- Co3Al2Zr2 (space group Cmmm, No. 65): ML-r²SCAN, quasi-harmonic to first order mean linear thermal expansion coefficient at 300 K from r2SCAN 9 10⁻⁶/K
- RuO2(110) covered by W(110): ML-r²SCAN+rVV10 (remark: this method failed a lab check) W_sep 3.9 J/m^2
- amorphous Zr50Ti36Ni14 oxide: ML-r²SCAN+rVV10 (remark: a learned potential made the glass) Young modulus 131 GPa
- Ag2ZnSiSe4 (space group I-4), As on Si's site: ML-HSE (remark: further charges may be stable) ε(0/−1) − E_v 1.6 eV
- Cu5Ge (space group P-62m, No. 189), (10-10) face: ML-r²SCAN+rVV10 specific surface energy 1.5 J/m^2
- ullmannite-type BiIrSe, substitutional Br on the Se site (BrSe): ML-HSE (remark: further charges may be stable) ε(+1/0) − E_v 1.2 eV
- IrSe6Cl3 (space group R-3c, No. 167): ML-r²SCAN+rVV10 average LTC at 300 K excluding isotope scattering, from r2SCAN Boltzmann transport calculations 1.5 W/mK
- Y5ScMg6 (space group Cmmm, No. 65): ML-r²SCAN shear modulus 26 GPa
- CoO (space group P63mc), Co and O on each other's sites, charge: 0: ML-r²SCAN+U formation energy of a close antisite pair 11.8 eV
- La3CuSiS7 (space group P63), Sr on La's site: ML-r²SCAN with HSE06 band edges (remark: further charges may be stable) ε(+1/0) − E_v 0.2 eV
- amorphous HfO2-Al2O3 (29 mol% Al2O3, balance HfO2): ML-r²SCAN+rVV10 (remark: a learned potential made the glass) Young modulus 156 GPa
- AlAu2 (space group Fddd, No. 70), (0 1 1) face: ML-r²SCAN r²SCAN adsorption energy of H2O -0.9 eV